ML-r²SCAN+rVV10 with HSE06 band edges predicts that GaSb(110) (F4̄3m) on a LaOBr(001) (P4/nmm) substrate has a valence band offset ΔEv (positive if lower in the substrate) of 3.10 eV.
ML-r2SCAN predicts that CsLuZrO₄ [Pnma] has an electronic dielectric constant of 3.82.
ML-r²SCANh gives MgCd₅Ge₆As₆P₆ [P4/m] (remark: without LO-TO splitting) a top zone-centre optical mode of 380 1/cm.
ML-r²SCAN+rVV10 gives KPbSbF₆ [P312] a hole mass of 4.3 mₑ.